Estimated by a model fitted to DFT

We ran surrogate HSE06 on the In$_{Hf}$-Y$_{Hf}$ complex in monoclinic hafnium oxide and found that its binding energy (positive if they attract) (In_Hf(0) + Y_Hf(0) → In_Hf–Y_Hf(0)) is 1.06 eV. We ran ML-estimated HSE06 on Mn on C's site next to S on C's site in 4H-SiC (P63mc) and found that its binding energy (positive if they attract) (Mn_C(+1) + S_C(+2) → Mn_C–S_C(+3)) is -0.61 eV.